Approximate values from a learned model for known or invented materials (not simulated directly):

When Co$_2$MgF$_6$ (P4$_2$/mnm) is calculated with ML-r²SCAN+U, the in-plane (ab) hole effective mass is 17.1 m_0. We ran ML-r2SCAN meta-GGA on Pt$_2$Cu$_2$O$_5$Br$_2$ (P-4) and found that its in-plane (ab) hole effective mass is 2.99 m_0. When SnGe2As2S7 (R-3m) is calculated with ML-r²SCAN+rVV10, the in-plane (ab) hole effective mass is 0.66 m_0. When Na2BaGeO4 (I-42m) is calculated with ML-r2SCAN meta-GGA, the in-plane (ab) hole effective mass is 3.6 m_0. When CdBaO$_2$ (P3$_1$21) is calculated with ML-r2SCAN meta-GGA, the in-plane (ab) hole effective mass is 4.7 m_0. When Ti$_3$Ca$_4$Rb$_2$O$_{11}$ (R-3m) is calculated with ML-r²SCAN+rVV10, the in-plane (ab) hole effective mass is 2.15 m_0. We ran ML-r²SCAN+rVV10 on Zn$_2$NaKBr$_6$ (R-3) and found that its in-plane (ab) hole effective mass is 3.6 m_0. When CsLuB$_4$H$_{16}$ (I4$_1$/a) is calculated with ML-r2SCAN meta-GGA, the in-plane (ab) hole effective mass is 9.4 m_0.